Ca3PSb [#62] by ML-DFT-r2SCAN -> splitting between the lowest and second-lowest conduction bands 0.0 eV
O2ZnSbN [P21/m] by ML-r2SCAN+rVV10 -> splitting between the lowest and second-lowest conduction bands 1.9 eV
Y2ErCd2GaO8 [#14] by ML-DFT-r2SCAN -> splitting between the lowest and second-lowest conduction bands 1.1 eV
Li3TaTe4 [#215] by ML-r2SCAN+rVV10 -> splitting between the lowest and second-lowest conduction bands 0.0 eV
NaGdAg4PbBr10 [P3] by ML-r2SCAN+rVV10 -> splitting between the lowest and second-lowest conduction bands 0.1 eV
AgAl5Se8 [F-43m] by ML-DFT-r2SCAN -> splitting between the lowest and second-lowest conduction bands 0.4 eV
CsRb2Cd2Cl7 [#6] by ML-r2SCAN+rVV10 -> splitting between the lowest and second-lowest conduction bands 1.1 eV
Cs2RbPaF8 [#119] by ML-DFT-r2SCAN -> splitting between the lowest and second-lowest conduction bands 0.0 eV
CrGeNb2O10 [P-4m2] by ML-r2SCAN+rVV10 -> splitting between the lowest and second-lowest conduction bands 0.0 eV
Ba2NbN3 [#63] by ML-DFT-r2SCAN -> splitting between the lowest and second-lowest conduction bands 0.6 eV
Ti2SnRuPt2O12 [#156] by ML-r2SCAN+rVV10 -> splitting between the lowest and second-lowest conduction bands 0.2 eV
Rb3LaSc2O6 [#12] by ML-DFT-r2SCAN -> splitting between the lowest and second-lowest conduction bands 0.6 eV
Ba2Hg(BO3)2 [#166] by ML-DFT-r2SCAN -> splitting between the lowest and second-lowest conduction bands 3.0 eV
Zn3Ni3Ge4O14 [#36] by ML-DFT-r2SCAN -> splitting between the lowest and second-lowest conduction bands 1.4 eV
Y2Sc2Te3Se2S2 [P2/m] by ML-r2SCAN+rVV10 -> splitting between the lowest and second-lowest conduction bands 0.3 eV
Sr2Li20Ca3Sb10 [R-3] by ML-DFT-r2SCAN -> splitting between the lowest and second-lowest conduction bands 0.1 eV